The H interstitial in hexagonal SrKP3O9 (space group P-6c2) (in the growth that favours it most) was studied in ML-r2SCAN with HSE06 band edges (remark: further charges may be stable), where its charge-state +1 formation energy (E_F at the VB maximum) equals -2.01 eV.
Ni substituting for Mg in trigonal ordered Mg0.5Zn0.5Te (space group P3m1) (in the growth that favours it most) was studied in ML-r2SCAN+rVV10 with HSE06 band edges (remark: further charges may be stable), where its charge-state +1 formation energy (E_F at the VB maximum) equals 0.76 eV.
Li substituting for Hg in tetragonal AlHg2AgS4 (space group I-42m) (in the growth that favours it most) was studied in ML-r2SCAN with HSE06 band edges (remark: further charges may be stable), where its charge-state +1 formation energy (E_F at the VB maximum) equals 0.76 eV.
Tb substituting for In in triclinic InZn3CuS5 (space group P1) (in the growth that favours it most) was studied in ML-r2SCAN with HSE06 band edges (remark: further charges may be stable), where its charge-state +1 formation energy (E_F at the VB maximum) equals 1.16 eV.
Interstitial H in CaHfS3 (space group Pnma) (in the growth that favours it most) was studied in ML-r2SCAN with HSE06 band edges (remark: further charges may be stable), where its charge-state +1 formation energy (E_F at the VB maximum) equals -0.21 eV.
The H interstitial in monoclinic WYN3 (space group P2_1/m) (in the growth that favours it most) was studied in ML-r2SCAN with HSE06 band edges (remark: further charges may be stable), where its charge-state +1 formation energy (E_F at the VB maximum) equals -1.02 eV.
S substituting for As in monoclinic Ca3Ge2As4 (space group P2_1/c) (in the growth that favours it most) was studied in ML-r2SCAN with HSE06 band edges (remark: further charges may be stable), where its charge-state +1 formation energy (E_F at the VB maximum) equals 0.29 eV.
Within ML-r2SCAN with HSE06 band edges, an O interstitial in rhombohedral SbTlO2 (space group R-3m) (in the growth that favours it most) (remark: further charges may be stable) is found to have a charge-state +1 formation energy (E_F at the VB maximum) of 1.25 eV.
Within ML-r2SCAN with HSE06 band edges, Cl substituting for O in rhombohedral TaLiO3 (space group R3m) (in the growth that favours it most) (remark: further charges may be stable) is found to have a charge-state +1 formation energy (E_F at the VB maximum) of -2.06 eV.
Ge substituting for Sn in tetragonal Sn2TiO4 (space group P4_2/mbc) (in the growth that favours it most) was studied in ML-r2SCAN with HSE06 band edges (remark: further charges may be stable), where its charge-state +1 formation energy (E_F at the VB maximum) equals 0.33 eV.
Within ML-r2SCAN+rVV10 with HSE06 band edges, N substituting for S in orthorhombic Ba4Sb4S11 (space group Pnnm) (in the growth that favours it most) (remark: further charges may be stable) is found to have a charge-state +1 formation energy (E_F at the VB maximum) of 2.77 eV.
A Ge interstitial in orthorhombic Sr2Ge (space group Pnma) (in the growth that favours it most) was studied in ML-r2SCAN with HSE06 band edges (remark: further charges may be stable), where its charge-state +1 formation energy (E_F at the VB maximum) equals 1.44 eV.
Within ML-r2SCAN with HSE06 band edges, Ge on Ga's site in Ga2GeTe (space group I-42d) (in the growth that favours it most) (remark: further charges may be stable) is found to have a charge-state +1 formation energy (E_F at the VB maximum) of 0.40 eV.
P vacancy in Sr3P2 (space group Ia-3) (in the growth that favours it most) was studied in ML-r2SCAN with HSE06 band edges (remark: further charges may be stable), where its charge-state +1 formation energy (E_F at the VB maximum) equals -0.53 eV.
N on Te's site in Mg15Hg5Te4Se12S4 (space group P21) (in the growth that favours it most) was studied in ML-r2SCAN with HSE06 band edges (remark: further charges may be stable), where its charge-state +1 formation energy (E_F at the VB maximum) equals 3.41 eV.
F substituting for O in trigonal NiMgO2 (space group P3m1) (in the growth that favours it most) was studied in ML-r2SCAN with HSE06 band edges (remark: further charges may be stable), where its charge-state +1 formation energy (E_F at the VB maximum) equals -1.54 eV.
Within ML-r2SCAN with HSE06 band edges, Se vacancy in Cu2SrGeSe4 (space group Pmn21) (in the growth that favours it most) (remark: further charges may be stable) is found to have a charge-state +1 formation energy (E_F at the VB maximum) of 1.70 eV.
A Sr vacancy in monoclinic SrSi2O5 (space group Cc) (in the growth that favours it most) was studied in ML-r2SCAN with HSE06 band edges (remark: further charges may be stable), where its charge-state +1 formation energy (E_F at the VB maximum) equals 4.21 eV.
Within ML-r2SCAN with HSE06 band edges, Si on Ga's site in InGaP2 (space group R3m) (in the growth that favours it most) (remark: further charges may be stable) is found to have a charge-state +1 formation energy (E_F at the VB maximum) of -0.51 eV.
Within ML-r2SCAN+rVV10 with HSE06 band edges, Ba substituting for Cs in orthorhombic ZnHoCsTe3 (space group Cmcm) (in the growth that favours it most) (remark: further charges may be stable) is found to have a charge-state +1 formation energy (E_F at the VB maximum) of -0.44 eV.
P substituting for Si in wurtzite-stannite MgCu2SiSe4 (in the growth that favours it most) was studied in ML-r2SCAN with HSE06 band edges (remark: further charges may be stable), where its charge-state +1 formation energy (E_F at the VB maximum) equals 0.91 eV.
Co on Mg's site in Cu2MgGeSe3S (space group Cm) (in the growth that favours it most) was studied in ML-r2SCAN with HSE06 band edges (remark: further charges may be stable), where its charge-state +1 formation energy (E_F at the VB maximum) equals 0.39 eV.
Within ML-r2SCAN+rVV10 with HSE06 band edges, La substituting for Sr in hexagonal CuSrSb (space group P6_3/mmc) (in the growth that favours it most) (remark: further charges may be stable) is found to have a charge-state +1 formation energy (E_F at the VB maximum) of 0.58 eV.
Cl substituting for O in orthorhombic Y2BaO4 (space group Cmcm) (in the growth that favours it most) was studied in ML-r2SCAN with HSE06 band edges (remark: further charges may be stable), where its charge-state +1 formation energy (E_F at the VB maximum) equals -2.06 eV.
N substituting for P in cubic Fe4CeP12 (space group Im-3) (in the growth that favours it most) was studied in ML-r2SCAN with HSE06 band edges (remark: further charges may be stable), where its charge-state +1 formation energy (E_F at the VB maximum) equals 2.93 eV.
Within ML-r2SCAN with HSE06 band edges, a Se vacancy in trigonal ordered MgSe0.5S0.5 (space group P3m1) (in the growth that favours it most) (remark: further charges may be stable) is found to have a charge-state +1 formation energy (E_F at the VB maximum) of -0.53 eV.
Within ML-r2SCAN with HSE06 band edges, a Hg vacancy in cubic ordered Cd0.25Hg0.75S (space group P-43m) (in the growth that favours it most) (remark: further charges may be stable) is found to have a charge-state +1 formation energy (E_F at the VB maximum) of 1.41 eV.
Se substituting for F in orthorhombic BaF2 (space group Pnma) (in the growth that favours it most) was studied in ML-r2SCAN with HSE06 band edges (remark: further charges may be stable), where its charge-state +1 formation energy (E_F at the VB maximum) equals -0.81 eV.
Ho substituting for Ag in tetragonal InCd2AgS4 (space group I-42m) (in the growth that favours it most) was studied in ML-r2SCAN+rVV10 with HSE06 band edges (remark: further charges may be stable), where its charge-state +1 formation energy (E_F at the VB maximum) equals 1.25 eV.
Within ML-r2SCAN+rVV10 with HSE06 band edges, P substituting for S in hexagonal InS (space group P6_3/mmc) (in the growth that favours it most) (remark: further charges may be stable) is found to have a charge-state +1 formation energy (E_F at the VB maximum) of 1.69 eV.
Within ML-r2SCAN with HSE06 band edges, N on Ge's site in GeC (space group P63mc) (in the growth that favours it most) (remark: further charges may be stable) is found to have a charge-state +1 formation energy (E_F at the VB maximum) of 4.95 eV.
Within ML-r2SCAN with HSE06 band edges, W on Ta's site in TlTaS3 (space group Pnma) (in the growth that favours it most) (remark: further charges may be stable) is found to have a charge-state +1 formation energy (E_F at the VB maximum) of 0.34 eV.